cubic Ca2MgWO6 in Fm-3m, No. 225 by ML-DFT-r2SCAN => density of states effective mass for electrons 3.9 m_e
trigonal CsZnScBr6 in P-31c, No. 163 by ML-r²SCAN+rVV10 => density of states effective mass for electrons 9.5 m_e
rhombohedral CsK2LaBr6 in R3, No. 146 by ML-r²SCAN+rVV10 => density of states effective mass for electrons 43 m_e
hexagonal Tl6GeMoS8 in P6_3mc, No. 186 by ML-DFT-r2SCAN => density of states effective mass for electrons 3.7 m_e
Sr3CaSi2O8 in P-3m1 by ML-r²SCAN+U => density of states effective mass for electrons 0.43 m_e
triclinic Sc2FeBi3O9 in P1, No. 1 by ML-r²SCAN+U => density of states effective mass for electrons 7.9 m_e
triclinic Cs2YSb4O12F in P-1, No. 2 by ML-r²SCAN+rVV10 => density of states effective mass for electrons 0.52 m_e
orthorhombic CdLaKS3 in Cmcm, No. 63 by ML-DFT-r2SCAN => density of states effective mass for electrons 0.39 m_e
Li2MnSi2O6 in Pnnm by ML-r²SCAN+U => density of states effective mass for electrons 0.53 m_e
tetragonal CaLaO3 in I4_1/a, No. 88 by ML-DFT-r2SCAN => density of states effective mass for electrons 6.5 m_e
tetragonal Cs2IrRuCl5F4 in I4mm, No. 107 by ML-r²SCAN+rVV10 => density of states effective mass for electrons 21.0 m_e
triclinic Se12H22CoSb4O6 in P-1, No. 2 by ML-r²SCAN+rVV10 => density of states effective mass for electrons 4.3 m_e
Ni2FeCdO6 in P1 by ML-r²SCAN+U => density of states effective mass for electrons 2.9 m_e
triclinic C10H7Br2AsO2 in P-1, No. 2 by ML-r²SCAN+rVV10 => density of states effective mass for electrons 5.1 m_e
triclinic HgSbO3 in P-1, No. 2 by ML-r²SCAN+rVV10 => density of states effective mass for electrons 0.63 m_e
monoclinic NiSnF6 in C2/m, No. 12 by ML-r²SCAN+U => density of states effective mass for electrons 0.60 m_e
rhombohedral Rb3PbIrO6 in R-3c, No. 167 by ML-DFT-r2SCAN => density of states effective mass for electrons 12.4 m_e
La3VO6 in Cmc21 by ML-DFT-r2SCAN => density of states effective mass for electrons 4.0 m_e
monoclinic P3O4F in P2_1/c, No. 14 by ML-DFT-r2SCAN => density of states effective mass for electrons 3.1 m_e
LaLuTeO6 in P212121 by ML-DFT-r2SCAN => density of states effective mass for electrons 0.59 m_e
tetragonal RbInBr2 in P4/mmm, No. 123 by ML-r²SCAN+rVV10 => density of states effective mass for electrons 0.61 m_e
monoclinic Fr15Cu3S16O8 in C2/c, No. 15 by ML-DFT-r2SCAN => density of states effective mass for electrons 1.67 m_e
triple perovskite Ba3CoTa2O9 by ML-r²SCAN+U => density of states effective mass for electrons 1.31 m_e
triclinic C13H3PdCl6F2N2S in P-1, No. 2 by ML-r²SCAN+rVV10 => density of states effective mass for electrons 6.2 m_e
monoclinic Cs8Ni3O8 in C2/m, No. 12 by ML-r²SCAN+U => density of states effective mass for electrons 16.6 m_e
trigonal Bi4GeS7 in P-3m1, No. 164 by ML-r²SCAN+rVV10 => density of states effective mass for electrons 0.42 m_e
rhombohedral Mg3(BO3)2 in R-3c, No. 167 by ML-DFT-r2SCAN => density of states effective mass for electrons 0.48 m_e
monoclinic Cu2(OCs)3F in C2/m, No. 12 by ML-DFT-r2SCAN => density of states effective mass for electrons 9.0 m_e
Ti(SO4)2 in C2/m by ML-r²SCAN+rVV10 => density of states effective mass for electrons 6.8 m_e
orthorhombic GdSBr in Pmmn, No. 59 by ML-r²SCAN+rVV10 => density of states effective mass for electrons 8.3 m_e
KSrLaBr6 in P-31c by ML-r²SCAN+rVV10 => density of states effective mass for electrons 44 m_e
C11H18S2Zr in P-1 by ML-r²SCAN+rVV10 => density of states effective mass for electrons 8.5 m_e